Surrogate-model predictions for real and hypothetical materials (not calculations)

| Formula | Space group | Case | Theory | Remark | Result |
|---|---|---|---|---|---|
| ZrOs2 on GaP(110) | - | - | ML-r²SCAN with HSE06 band edges | this method failed a lab check | Φ_Bn 1.00 eV |
| tetragonal In2GeSe | I-42d, tetragonal | Rh substituting for In | ML-DFT-HSE06 | further charges may be stable | acceptor ionization energy (0/-) 0.52 eV |
| Mg3Al2Si3O12 | Ia-3d | at 300 K | ML-DFT-r2SCAN | - | lattice contribution to thermal conductivity in the isotopically pure limit 2.99 W/m·K |
| Co3In2Si3 | P-1 | (010) surface | ML-DFT-r2SCAN | - | γ_surf 1.12 J/m^2 |
| amorphous Te53Zn47 oxide | - | - | ML-r²SCAN+rVV10 | a learned potential made the glass | tensile modulus 52.4 GPa |
| monoclinic Ga3MoO7 | P2_1/m, monoclinic | - | ML-r²SCAN+U | - | hole effective mass m_p* 6.8 mₑ |
| (101) orthorhombic BaIrF5 surface | Pbcm, orthorhombic | - | ML-DFT-r2SCAN | - | γ_surf 0.54 J/m^2 |
| TaMoN/BAs(001) Schottky contact | - | - | ML-r²SCAN with HSE06 band edges | this method failed a lab check | Φ_Bn 1.34 eV |
| (010) triclinic C22H22Ag2N8O6S2 surface | P-1, triclinic | - | ML-r²SCAN+rVV10 | - | IP 5.26 eV |
| glassy Si36Ge16Sb25Se23 | - | - | ML-r²SCAN+rVV10 | a learned potential made the glass | density 4.42 g/cc |
| YLuO3–AgTaO3 heterointerface, coherently strained to (001)-oriented Ba0.5Sr0.5TiO3 | - | - | an ML model of a dielectric-dependent hybrid + spin-orbit coupling | this method failed a lab check | conduction band step from the first layer to the second layer -2.99 eV |
| melt-quenched amorphous Fe60Ni26B14 | - | - | ML-DFT-r2SCAN | a learned potential made the glass | formation energy 0.03 eV/atom |